crystal & theory & remark & estimated Tauc gap [eV] \\
\hline
amorphous 70.1ZrO2–26.8HfO2–3.1P2O5 (mol%) & ML-r2SCAN with HSE06's shift & a learned potential made the glass; this method failed a lab check & 5.17 \\
amorphous B0.6Al0.31Si0.09O0.855N0.46 & ML-r2SCAN with HSE06's shift & a learned potential made the glass; this method failed a lab check & 5.25 \\
amorphous 76.4HfO2–12.4Nb2O5–11.2SiO2 (mol%) & ML-r2SCAN with HSE06's shift & a learned potential made the glass; this method failed a lab check & 4.43 \\
amorphous 36In2O3–23.7Ta2O5–15.8Al2O3–24.6SnO2 (mol%) & ML-r2SCAN with HSE06's shift & a learned potential made the glass; this method failed a lab check & 3.74 \\
amorphous 66.7Nb2O5–33.3HfO2 (mol%) & ML-r2SCAN with HSE06's shift & a learned potential made the glass; this method failed a lab check & 4.21 \\
amorphous Co94Zr6 oxide & ML-r2SCAN with HSE06's shift & a learned potential made the glass; this method failed a lab check & 3.68 \\
amorphous Y60Bi21As19 oxide & ML-r2SCAN with HSE06's shift & a learned potential made the glass; this method failed a lab check & 4.03 \\
amorphous Al0.57Si0.43O1.247N0.312 & ML-r2SCAN with HSE06's shift & a learned potential made the glass; this method failed a lab check & 5.53 \\
amorphous 55Al2O3–45HfO2 (mol%) & ML-r2SCAN with HSE06's shift & a learned potential made the glass; this method failed a lab check & 5.88 \\
amorphous 59GeO2–41CaO (mol%) & ML-r2SCAN with HSE06's shift & a learned potential made the glass; this method failed a lab check & 4.51 \\
amorphous Cu57Ge26Al10Nb7 oxide & ML-r2SCAN with HSE06's shift & a learned potential made the glass; this method failed a lab check & 3.83 \\
amorphous Sb56P20Te24 & ML-r2SCAN with HSE06's shift & a learned potential made the glass; this method failed a lab check & 0.27 \\
amorphous BaO & ML-r2SCAN with HSE06's shift & a learned potential made the glass; this method failed a lab check & 3.40 \\
amorphous 37.7Al2O3–37.7Y2O3–24.6SiO2 (mol%) & ML-r2SCAN with HSE06's shift & a learned potential made the glass; this method failed a lab check & 5.91 \\
amorphous W0.73Si0.27O1.394N0.891 & ML-r2SCAN with HSE06's shift & a learned potential made the glass; this method failed a lab check & 3.18 \\
amorphous Hf0.94Si0.06O1.53N0.313 & ML-r2SCAN with HSE06's shift & a learned potential made the glass; this method failed a lab check & 4.13 \\
amorphous 72.6MgO–27.4La2O3 (mol%) & ML-r2SCAN with HSE06's shift & a learned potential made the glass; this method failed a lab check & 4.96 \\
amorphous Al49Na24B18Se9 oxide & ML-r2SCAN with HSE06's shift & a learned potential made the glass; this method failed a lab check & 5.24 \\
amorphous 35.8Ga2O3–30.8Al2O3–18.3ZnO–15WO3 (mol%) & ML-r2SCAN with HSE06's shift & a learned potential made the glass; this method failed a lab check & 4.27 \\
amorphous Si36Te46Ga18 & ML-r2SCAN with HSE06's shift & a learned potential made the glass; this method failed a lab check & 1.08 \\
amorphous Hf66Al27Ni7 oxide & ML-r2SCAN with HSE06's shift & a learned potential made the glass; this method failed a lab check & 5.07 \\
amorphous As31Se66Si3 & ML-r2SCAN with HSE06's shift & a learned potential made the glass; this method failed a lab check & 1.58 \\
amorphous 71P2O5–29Bi2O3 (mol%) & ML-r2SCAN with HSE06's shift & a learned potential made the glass; this method failed a lab check & 5.03 \\
amorphous 77.1SiO2–6.1B2O3–5.6P2O5–11.2HfO2 (mol%) & ML-r2SCAN with HSE06's shift & a learned potential made the glass; this method failed a lab check & 6.76 \\